Estimated by a model fitted to DFT

Calculations on a nearest-neighbor pair of substitutional Se on the O sublattice and K on the Hf site in polar orthorhombic HfO2 (space group Pca21) with surrogate HSE06 yield a defect-pair binding energy for K_Hf(-3) + Se_O(+2) → K_Hf–Se_O(-1) of 2.33 eV.